Rough figures, taken from calculations and perturbed at random

Compound; Space group; System; Method; Remark; Result
4H-silicon carbide; -; complex of a C monovacancy and a Si-on-C antisite; approximate DFT-HSE06; Si_C–v_C can rearrange into a lower defect; ε(0/1-) − Ev 2.63 eV
m-zirconia; -; complex of Ge on the Zr site and Ga on the Zr site; approximate DFT-HSE06; -; Ec − ε(1-/3-) 1.13 eV
bixbyite yttrium oxide; -; Hf hopping between interstitial positions, charge state +4; approximate DFT-r2SCAN; "r2SCAN's barrier changed by -0.49 eV from the smaller supercell to the larger, so it may not be converged in the cell's size; In r2SCAN a form with the displaced host atom further from the guest, or the host further rearranged, lies up to 0.4 eV below the lowest compact form"; Em (3D) 1.5 eV
2H-aluminum nitride; -; complex of Si on the Al site and Hf on the Al site; approximate DFT-HSE06; -; Ec − ε(1+/0) 0.48 eV
alpha-alumina; R-3c, rhombohedral; complex of Zn on the Al site and Ti on the Al site; approximate DFT-HSE06; -; ε(0/1-) − Ev 4.32 eV
diamond-cubic germanium; Fd-3m, cubic; complex of interstitial H and a substitutional N atom; approximate DFT-HSE06; -; complex binding energy ((N_Ge–H_i)^{0} formed from N_Ge^{1-} + H_i^{1+}, positive = bound) 2.14 eV
sinoite (disilicon dinitride oxide); -; complex of a N monovacancy and B on the Si site; approximate DFT-HSE06; B_Si–v_N can rearrange into a lower defect; Ec − ε(0/2-) 1.43 eV
HfZrO4 (HZO); Pc, monoclinic; complex of Ta on the Hf site and La on the Hf site, an ordered alloy; approximate DFT-HSE06; "the host may rearrange around La_Hf–Ta_Hf(+2); the host may rearrange around La_Hf(+2)"; complex binding energy (Fermi level at the host's own trapped hole's level, positive = bound) 0.22 eV
anatase titanium dioxide; -; complex of Y on the Ti site and Nb on the Ti site; approximate DFT-HSE06; -; complex binding energy ((Nb_Ti–Y_Ti)^{0} formed from Nb_Ti^{1+} + Y_Ti^{1-}, positive = bound) 0.18 eV
tungstenite (tungsten disulfide); P63/mmc, hexagonal; complex of a W monovacancy and Ta on the W site; approximate DFT-HSE06; Ta_W–v_W(-3) may not be converged; ε(2-/3-) − Ev 0.98 eV
HfO2 (hafnium oxide); Pca21, orthorhombic; complex of N on the O site and N on the O site; approximate DFT-HSE06; -; complex binding energy (neutral defects, positive = bound) 1.09 eV
cubic diamond (carbon); -; Mg–vacancy pair; approximate DFT-HSE06; Mg_C–v_C(-3) may not be converged; ε(2-/3-) − Ev 4.23 eV
C-type scandium oxide; -; complex of Mg on the Sc site and F on the O site; approximate DFT-HSE06; -; complex binding energy (Fermi energy at mid-gap, positive = bound) 0.51 eV
zinc-blende indium phosphide; F-43m, cubic; As on the In site; approximate DFT-HSE06; -; ε(1+/0) − Ev 0.17 eV
monoclinic gallium oxide; -; complex of an O monovacancy and C on the O site; approximate DFT-HSE06; -; complex binding energy (Fermi energy at mid-gap, positive = bound) -0.14 eV
rock-salt magnesium oxide; -; complex of Na on the Mg site and Li on the Mg site; approximate DFT-HSE06; -; complex binding energy ((Li_Mg–Na_Mg)^{0} formed from Li_Mg^{0} + Na_Mg^{0}, positive = bound) 0.38 eV
HfSiO4 (hafnium silicate); I41/amd, tetragonal; complex of an O monovacancy and F on the O site; approximate DFT-HSE06; -; ε(3+/1+) − Ev 3.79 eV
alpha-quartz silica; -; complex of a Si monovacancy and Sn on the Si site; approximate DFT-HSE06; "Sn_Si–v_Si(-1) can rearrange into a lower defect; Sn_Si–v_Si(-2) can rearrange into a lower defect; Sn_Si–v_Si(-2) may not be converged; Sn_Si–v_Si can rearrange into a lower defect"; ε(1-/2-) − Ev 4.55 eV
tetragonal strontium titanate; I4/mcm, tetragonal; complex of a Sr monovacancy and Al on the Ti site; approximate DFT-HSE06; "sensitive to the host's soft mode; the perfect host can distort, which the reference lacks; the host may rearrange around Al_Ti–v_Sr(0); the host may rearrange around v_Sr(0)"; complex binding energy (neutral defects, positive = bound) 0.6 eV
c-silicon; -; complex of a substitutional B atom and a substitutional Al atom; approximate DFT-HSE06; Al_Si–B_Si(0) may not be converged; complex binding energy (Fermi energy at the valence band edge, positive = bound) 0.59 eV
β-Si3N4; P63/m; Si on N's site next to Si on N's site; approximate DFT-HSE06; -; ε(0/2-) − Ev 4.26 eV
wurtzite zinc oxide; -; complex of interstitial Li and Cu on the Zn site; approximate DFT-HSE06; -; complex binding energy (Fermi energy at the conduction band edge, positive = bound) 1.13 eV
wurtzite GaN; P63mc; Al on Ga's site next to interstitial Li; approximate DFT-HSE06; -; complex binding energy (neutral defects, positive = bound) 0.26 eV
hexagonal lanthanum oxide; -; complex of Y on the La site and Ge on the La site; approximate DFT-HSE06; "Ge_La–Y_La(-1) has rearranged away from the named sites; the host may rearrange around Ge_La–Y_La(-1); the host may rearrange around Ge_La–Y_La(-3)"; ε(1-/3-) − Ev 4.35 eV
CuAu-I ordered InGaAs2; P-4m2; Be on Ga's site next to a vacancy of Ga, an ordered alloy; approximate DFT-HSE06; "Be_Ga–v_Ga(0) can rearrange into a lower defect; the host may rearrange around Be_Ga–v_Ga(0); Be_Ga–v_Ga can rearrange into a lower defect; v_Ga can rearrange into a lower defect"; complex binding energy ((Be_Ga–V_Ga)^{0} formed from Be_Ga^{1-} + V_Ga^{1-} + 2 h⁺, positive = bound) -0.02 eV
rutile tin dioxide; -; Br hopping between interstitial positions, charge state +1; approximate DFT-HSE06; -; energy barrier for migration along [0 0 1] 0.77 eV
bixbyite indium oxide; Ia-3, cubic; complex of Mg on the In site and Ge on the In site; approximate DFT-HSE06; -; ε(1+/0) − Ev 1.03 eV